Machine-learning estimates, not calculations

* CaSe(100) on a CdTe(100) substrate: surrogate r2SCAN+rVV10 work of separation 0.4 J m⁻²